ML-r²SCAN gives a neutral Sc vacancy (VSc) in Al$_5$TiSc$_2$B$_2$ (P4/mbm) (Sc-rich limit) a defect formation energy of 3.2 eV.
ML-r2SCAN+rVV10 predicts that a neutral Te vacancy (VTe) in In$_2$CuNaTe$_4$ (I$\bar{4}$) (Te-rich limit) has a defect formation energy of 2.1 eV.
ML-r²SCAN predicts that a neutral Au vacancy (VAu) in Au$_4$AgNb (P4/mmm) (Au-rich limit) has a defect formation energy of 0.7 eV.
ML-r²SCAN gives a neutral Zn vacancy (VZn) in Zn$_3$P$_2$Se$_8$ (P$\bar{4}$n2) (Zn-rich limit) a defect formation energy of 2.7 eV.
ML-r²SCAN predicts that a neutral Ca vacancy (VCa) in Al$_9$Cu$_4$Ca$_{11}$ (Pma2) (Ca-rich limit) has a defect formation energy of 1.3 eV.
ML-r²SCAN gives a neutral O vacancy (VO) in TcZrPb$_2$O$_6$ (P2$_1$/c) (O-rich limit) a defect formation energy of 4.5 eV.
ML-r²SCAN gives a neutral W vacancy (VW) in Ni$_6$WNb (P4/mmm) (W-rich limit) a defect formation energy of 0.1 eV.
ML-r2SCAN+rVV10 predicts that a neutral Sr vacancy (VSr) in ordered SrTe$_{0.75}$S$_{0.25}$ (P2/c) (Sr-rich limit) has a defect formation energy of 6.4 eV.